# Properties predicted by machine learning for real and hypothetical materials (not simulated directly)

1. AsFSe2 (P1): ML-r2SCAN+rVV10 and r2SCAN max. thickness-shear k² 10.5 %
2. Zr3Ta2Ge3 (P63/mcm): ML-r2SCAN meta-GGA resistivity × MFP along the best axis 16.7 ×10⁻¹⁶ Ω m²
3. Bi2NiO4 (I4/mmm): ML-r2SCAN meta-GGA volume scaling exponent of the magnetic moment 0.15
4. Sr2Sc2In9Ru (P4/mmm): ML-r2SCAN meta-GGA absorptive part ε2 of the complex permittivity for 633 nm light 22.9
5. KGaPo2 (I4/mcm): ML-r2SCAN shifted to the HSE06 gap+SOC n at 589 nm 3.64
6. Co5MnS8 (F-43m), T = 300 K: ML-r2SCAN meta-GGA heat-capacity-weighted anharmonic linewidth (% of frequency) 0.42
7. SrRu2CAs (Cmcm): ML-r2SCAN meta-GGA reflectance at the dip 42.6 %
8. ScRhGa5 (P4/mmm): ML-r2SCAN meta-GGA elastic stiffness C13 78 GPa